* triclinic Dy2Te5O13(0 1 0) slab (P-1): ML-r²SCAN γ_surf 0.42 J m-2
* orthorhombic NbScGd3O8(1 1 0) slab (Pna21): ML-r²SCAN γ_surf 1.22 J m-2
* ZrSc9Ta2N12 (I4/mmm), (110) surface: ML-r²SCAN γ_surf 1.45 J m-2
* tetragonal CaLi2F4(2 1 1) slab (I422): ML-r²SCAN γ_surf 0.63 J m-2